The numbers that follow are not calculations or measurements: all are machine-learned estimates of what the specified method would give. Some random noise has been added.

Estimated association energy for neutral pair from neutral constituents (positive means attraction) for a Cr–vacancy defect pair (Cr$_\text{Sr}$–V$_\text{Sr}$) in antiferrodistortive SrTiO$_{3}$ (ML-predicted hybrid DFT (HSE06)): about 2.46 eV.
Based on ML-predicted DFT (r2SCAN), the energy of segregation (dopant at the optimal interface site minus dopant in the semiconductor) for Ti3Cu4 on Si (001) with a single aluminum atom replacing Si at the interface (remark: an idealized interface) is estimated at -1.3 eV.
At the ML-predicted hybrid DFT (HSE06) level, the cluster binding energy (isolated neutral vacancy and dopants minus the neutral cluster) for a dopant-vacancy complex of composition NTe3V in diamond cubic Si is about 11.0 eV.
Within ML-predicted hybrid DFT (HSE06), the association energy for neutral defects (> 0 is attractive) for a bromine–indium defect pair (Br_{Si}–In_{Si}) in silicon-I comes to 2.1 eV.
With exchange and correlation described by ML-predicted DFT (r2SCAN), the dopant segregation energy (positive if the dopant prefers the semiconductor interior to every interface site) for a single selenium atom replacing Si at the boundary between Si3Ge (001) and a film of Ta0.8B0.2O2.3 (remark: an idealized interface; a learned potential made the glass) is about -0.9 eV.
Checked the ML-predicted hybrid DFT (HSE06) pairing energy (neutral defects, positive = bound) for the complex formed by a Nb-on-Ge substitution and a Ni-on-Si substitution (Nb_Ge–Ni_Si) in zinc blende SiGe (ordered alloy) and got about 2.18 eV.
This section concerns Rh (001) in contact with LaScO3 (100) across an interface containing carbon at an areal density of 2.2 nm^-2 (remark: this method failed a lab check: a work of adhesion's change between two substrates), whose relaxed separation work (lower of the values for leaving the impurity on the film or on the substrate) in ML-predicted r2SCAN+rVV10 is 1.90 J/m².
Result for the TaYO4/Si (001) heterointerface hosting a substitutional germanium atom (remark: an idealized interface; a learned potential made the glass), ML-predicted DFT (r2SCAN) level, dopant segregation energy (positive if the dopant prefers the semiconductor interior to every interface site): 0.1 eV.
The short answer is that the ML-predicted DFT (r2SCAN) segregation energy per dopant atom for one molybdenum atom in an interstitial position at the interface of Ga0.9Al0.1O1.5 on Si (001) (remark: an idealized interface; a learned potential made the glass) is about -0.3 eV.
The ML-predicted DFT (r2SCAN) value of the relaxed separation energy per unit area for the interface between Ag (111) and Ti-terminated Ti2SC (0001) containing nitrogen at a coverage of 1/3 ML (remark: not checked against measurements) is 1.4 J/m².
For a single hydrogen atom replacing Se as a nearest neighbour of a single tin atom replacing Mo in 1L MoSe2 (remark: all defects neutral), the ML-predicted hybrid DFT (HSE06) defect-pair binding energy is about 1.3 eV.
This section concerns substitutional zinc at the interface between ZrGe and Si (111) (remark: an idealized interface), whose interface segregation energy (lowest-energy interface site minus semiconductor bulk site) in ML-predicted DFT (r2SCAN) is -2.57 eV.
